Task: estimate the ML-r2SCAN result for the Al–Th antisite pair in BeAl₂ThN₄ [I4̄2m] (charge: 0).
Answer: energy to exchange two nearby atoms 3.10 eV

Task: estimate the ML-r2SCAN result for the Mn–Mo antisite pair in MoMn₂B₄ [P3̄m1] (charge: 0).
Answer: energy to exchange two nearby atoms 1.11 eV

Task: estimate the ML-r2SCAN+U result for the La–K antisite pair in KLaZnWO₆ [P2₁] (charge: 0).
Answer: energy to exchange two nearby atoms 0.64 eV

Task: estimate the ML-r2SCAN result for the Ge–Cu antisite pair in Cu₂Ge₃O₈ [C2/m] (charge: 0).
Answer: energy to exchange two nearby atoms 2.28 eV